Estimated by a model fitted to DFT

compound; theory; remark; work of separation [J/m²]
tetragonal CuAu(001)/hexagonal SrAs(101̄0) junction; ML-r2SCAN+rVV10; this method failed a lab check: work of separation; 1.92
monoclinic MoO₂(100)/tetragonal W₅Si₃(101) junction; ML-r2SCAN+rVV10; -; 2.41
cubic Ca(111)/trigonal SrMg₂As₂(0001) junction; ML-r2SCAN+rVV10; this method failed a lab check: work of separation; 0.83
tetragonal AuI(001)/cubic Si(100) junction; ML-r2SCAN+rVV10; -; 0.69
cubic YZn(110)/AlB2-type YSi₂(112̄0) junction; ML-r2SCAN+rVV10; -; 2.01
fcc Co(110)/orthorhombic Ca₂Ge(011) junction; ML-r2SCAN+rVV10; this method failed a lab check: work of separation; 2.11
rhombohedral Ti₅Al₂C₃(0001)/tetragonal Pd₄S(001) junction; ML-r2SCAN+rVV10; -; 5.22
P-6m2 WC(10-11) on Pnma GeS(100); ML-r2SCAN+rVV10; this method failed a lab check: work of separation; 2.15
B2 ErMg(100)/cubic PtAl(100) junction; ML-r2SCAN+rVV10; -; 3.1
cubic LaSe(100)/orthorhombic AuSn₄(010) junction; ML-r2SCAN+rVV10; -; 1.43
hexagonal Ti(0001)/cubic CoGa(111) junction; ML-r2SCAN+rVV10; -; 5.19
P63/mmc WB2(0001) on Fd-3m LuIr2(110); ML-r2SCAN+rVV10; -; 5.41
tetragonal V₃B₂(201)/tetragonal Ba₂ZrO₄(001) junction; ML-r2SCAN+rVV10; this method failed a lab check: work of separation; 1.15
tetragonal AlInP₂(001) [zincblende (100)]/orthorhombic LaYO₃(100) junction; ML-r2SCAN+rVV10; -; 1.02
Pm-3m Sr3BiN(100) on R-3c NdAlO3(01-12); ML-r2SCAN+rVV10; -; 2.03
AlB2-type YSi₂(112̄0)/cubic V₃Sn(111) junction; ML-r2SCAN+rVV10; -; 3.38